ML-r2SCAN+U+rVV10 gives a (0001) slab of trigonal MnCaTeO6 [P-31c, trigonal] an ionization energy of 5.24 eV.

ML-r2SCAN predicts that a (10-14) slab of rhombohedral ScRbO2 [R-3m, rhombohedral] has an ionization energy of 3.61 eV.

ML-r2SCAN gives the (011) surface of Rb6Sn2TeSe3S4 [P21/m] an ionization energy of 4.18 eV.

ML-r2SCAN+rVV10 predicts that a (001) slab of orthorhombic BiSr4LiTe3 [Pmmn, orthorhombic] has an ionization energy of 3.91 eV.

ML-r2SCAN+U+rVV10 gives a (100) slab of monoclinic Ni2Ge3O8 [C2/m, monoclinic] an ionization energy of 6.03 eV.

ML-r2SCAN predicts that a (100) slab of orthorhombic ZrHfO4 [Cmmm, orthorhombic] has an ionization energy of 7.48 eV.

ML-r2SCAN gives a (102) slab of tetragonal Zn2CdCaO4 [I-42m, tetragonal] an ionization energy of 5.16 eV.

ML-r2SCAN+rVV10 predicts that a (01-11) slab of trigonal W5TeO18 [P-3, trigonal] has an ionization energy of 8.24 eV.

ML-r2SCAN predicts that a (10-12) slab of hexagonal Ga5Sc9S21 [P6_3, hexagonal] has an ionization energy of 5.90 eV.

ML-r2SCAN+rVV10 gives the (100) surface of BaCaSn [I-42d] an ionization energy of 2.52 eV.

ML-r2SCAN gives a (010) slab of monoclinic TiZrO4 [Pc, monoclinic] an ionization energy of 7.78 eV.

ML-r2SCAN predicts that a (100) slab of orthorhombic BeRbPO4 [Pna2_1, orthorhombic] has an ionization energy of 5.76 eV.